ScTaO₄ (scandium tantalate) (P2/c, no. 13), vacancy-mediated oxygen self-diffusion, ion charge: -2, path: the easiest / ML-HSE06 on a learned potential's paths / migration energy barrier: 1.17 eV
Ba₅Bi₂P (C2/c, no. 15) / ML-r2SCAN+rVV10 / estimated band gap: 0.00 eV
GaAs0.875P0.125/Hg0.3125Mg0.6875S0.875Te0.125 on InP(001) / ML-HSE06 with spin–orbit coupling (remark: this method failed a lab check) / ΔEv (GaAs₀.₈₇₅P₀.₁₂₅ relative to Hg₀.₃₁₂₅Mg₀.₆₈₇₅S₀.₈₇₅Te₀.₁₂₅): 1.22 eV
film of ScSb(100) on GeSb₂Te₄(0001) / ML-r2SCAN+rVV10 with HSE06 band edges (remark: this method failed a lab check) / Schottky barrier height for electrons: -0.09 eV
amorphous Nb67Hf22Ti11 oxide / ML-r2SCAN (remark: a learned potential made the glass) / low-frequency dielectric constant: 22.1
Ga₅Cu₂Ni₆Pt (Cmmm, no. 65) / ML-r2SCAN / enthalpy of formation: -0.31 eV atom⁻¹
Si2P (C2/m) / ML-r2SCAN / enthalpy of formation: -0.07 eV atom⁻¹
K3Ba9InAs8 (Ibam) / ML-r2SCAN+rVV10 / electron effective mass m*: 0.49 mₑ
I4/mcm Hf2Ge(112) on F-43m ZnSe(110) / ML-r2SCAN+rVV10 (remark: this method failed a lab check) / work of separation: 1.86 J m-2
monolayer ZrNCl on PtTe / ML-r2SCAN+rVV10 / work of adhesion W_adh for rigid separation: 0.23 J m-2
La4HfO5 (I4) / ML-r2SCAN / plasma frequency ωp: 3.97 eV
ScTiPd6 (P4/mmm), (102) surface / ML-r2SCAN / vacuum work function: 4.39 eV
amorphous As₅₀Pb₃₁Se₁₉ / ML-r2SCAN (remark: a learned potential made the glass) / low-frequency dielectric constant: 25.9
CuSrO₂ (I4₁/amd, no. 141), (101) face, from the bulk band edges / ML-r2SCAN / ionisation energy: 3.61 eV
LiLuO₂ (R3̄m, no. 166), temperature: 300 / ML-r2SCAN / average lattice thermal conductivity κL at room temperature without isotope scattering (Boltzmann transport equation, r2SCAN): 4.0 W m-1 K-1
ordered In₂.₅Al₂.₅Co (Amm2, no. 38) / ML-r2SCAN+rVV10 / bulk elastic modulus: 81 GPa